# Approximate values from a learned model

## Re(0001)/1L-phosphorene junction
ML-r²SCAN+rVV10 with HSE06 band edges results
remark: this method failed a lab check
n-SBH: 0.54 eV

## amorphous Fe59B20Co16Mo5
ML-r2SCAN results
remark: a learned potential made the glass
mass density (ρ): 7.72 g cm⁻³

## Zn0.75Cd0.1875Mg0.0625S0.125Se0.875/Al0.25Ga0.75As heterojunction (substrate: InP(001))
ML-HSE06 + SOC results
remark: this method failed a lab check
conduction band offset (Al0.25Ga0.75As relative to Zn0.75Cd0.1875Mg0.0625S0.125Se0.875): 0.01 eV

## Mo0.5Al0.2Y0.16Zr0.14 metallic glass
ML-r2SCAN results
remark: a learned potential made the glass; the modulus is about 15% above a fully relaxed glass's
modulus of elasticity in tension: 101 GPa

## nickel vanadium oxide Ni2V5O15 in P2/c
ML-HSE06 results
estimated band-gap energy: 0.71 eV

## BaGa2GeTe5 in Pc
ML-HSE06+D3 results
estimated band-gap energy: 1.38 eV

## K6Cu9Si2NiO18 in P-1
ML-r²SCAN+U results
enthalpy of formation: -1.44 eV per atom

## VS2/1L-SnSe junction
ML-r²SCAN+rVV10 with HSE06 band edges results
remark: this method failed a lab check
n-SBH: 1.51 eV

## Ge(111)/YSb interface
ML-r2SCAN results
interface energy per unit area: 0.38 J/m²

## calcium magnesium arsenide CaMg2As2 in P-3m1, (10-12) surface, from the bulk band edges
ML-HSE06 results
ionization potential: 4.23 eV

## Ta in Im-3m, dilute Y solute
ML-r2SCAN results
heat of solution with respect to the pure elemental solute: 2.10 eV

## BiGeAsO6 in P63/mmc
ML-r2SCAN results
mean κ_lat at room temperature with no phonon–isotope scattering (r2SCAN phonon BTE): 8.6 W/mK

## intermetallic CaMnBi2 in P4/nmm
ML-HSE06 results
estimated band-gap energy: 0.00 eV

## Pnma SrCaGe(001) on P-3m1 HfS2(0001)
ML-r²SCAN+rVV10 with HSE06 band edges results
valence band offset (SrCaGe relative to HfS2): 1.43 eV

## cerium scandium germanide CeScGe in I4/mmm, single Ce ↔ Ge site swap, charge: 0
ML-r2SCAN results
energy cost of swapping two nearby atoms: 3.69 eV

## MgHgS2 in Cm, at 300 K
ML-r2SCAN results
κ_lat without phonon-isotope scattering: 1.57 W/mK

## CuSn2O3 in P21/c
ML-r²SCAN+rVV10 results
estimated band-gap energy: 0.20 eV

## 1L-WSe2 covered by a-Cd2Al2O5
ML-r²SCAN with hybrid band edges results
remark: a learned potential made the glass; this method failed a lab check
conduction-edge offset (Cd2Al2O5 relative to WSe2): -0.19 eV

## lanthanum iridium oxide La2Ir2O7 in P3121
ML-r2SCAN results
enthalpy of formation: -2.19 eV per atom

## R-3m RbTmO2(10-14) on Pnma BaCu2Se2(001)
ML-r²SCAN+rVV10 with HSE06 band edges results
remark: 4f levels left out
valence band offset (RbTmO2 relative to BaCu2Se2): -1.97 eV

## intermetallic Co9Mg2Al in P4/mmm
ML-r2SCAN results
bulk modulus K: 148 GPa

## silver cadmium gallium selenide AgCd2GaSe4 in I-42m, temperature: 300
ML-r²SCAN+rVV10 results
mean κ_lat at room temperature with no phonon–isotope scattering (r2SCAN phonon BTE): 1.40 W/mK

## intermetallic Ta2Ga3(131) in Cmcm
ML-r2SCAN results
work function φ: 4.50 eV

## intermetallic Au3Co6Al2 in Im-3m
ML-r2SCAN results
Drude plasma energy ħΩ_p: 4.55 eV